# Learned estimates of DFT results for known or invented materials (not first-principles results)

Calculations on LiBa<sub>2</sub>BiO in P6<sub>3</sub>/mmc, no. 194 with an ML model of an optimally tuned hybrid with spin-orbit coupling yield an estimated band-gap energy of 1.3 eV. With ML-r²SCAN, we obtain for amorphous TiO<sub>2</sub>–Nb<sub>2</sub>O<sub>5</sub>–SiO<sub>2</sub> (64 mol% TiO<sub>2</sub>, 14.3 mol% Nb<sub>2</sub>O<sub>5</sub>, 21.7 mol% SiO<sub>2</sub>) (remark: a learned potential made the glass) an ε<sub>s</sub> of 20.